formula  space group  functional  Poisson ratio
B<sub>4</sub>Ge<sub>7</sub>Lu<sub>2</sub>TaTm<sub>4</sub>  I-4m2  ML-r²SCAN  0.22
Sr2AuGa3  Pmm2  ML-r²SCAN  0.26
Ca<sub>3</sub>OTe<sub>2</sub>  C2/c  ML-r²SCAN+rVV10  0.28
CuF<sub>5</sub>Y  P-1  ML-r²SCAN  0.27
AgPdPrZn<sub>2</sub>  Imm2  ML-r²SCAN  0.39
As<sub>4</sub>Ru<sub>6</sub>Y  P-6m2  ML-r²SCAN  0.30
Nb<sub>5</sub>Ni<sub>3</sub>Pd<sub>10</sub>Zr<sub>2</sub>  P4/mmm  ML-r²SCAN  0.32
BeF<sub>8</sub>K<sub>2</sub>Li<sub>2</sub>Mg  P-1  ML-r²SCAN  0.27